Estimates, from a fitted model

Columns: ML-estimated thermal conductivity k [W/(m K)]; ML-estimated Debye temperature θ_D [K]
BaBi2SiS6 is 0.54 210
Li2PdBr4 [Pnma] is 1.1 170
CdCuAs2S7 is 1.4 230
BaAl2S4 [Cccm] is 2.0 290
Cu2MoO4 is 1.4 270
K2.9Na0.1AgTe2 is 0.8 140
SiAg3P7 is 1.6 330
K4BeSb2 is 1.4 160
GaZnAgTe3 is 1.2 190
Sc1.35Yb0.65Si2O7 is 5.1 590
SrPdO3 is 4.3 400
CuCr0.9Sn1.1S4 is 1.3 300
CrOF [Pmmn] is 9 540
La3Fe5O12 is 4.3 460
KYO2 [R-3m] is 6.7 460
Sc0.36Y1.64Si2O7 is 4.2 600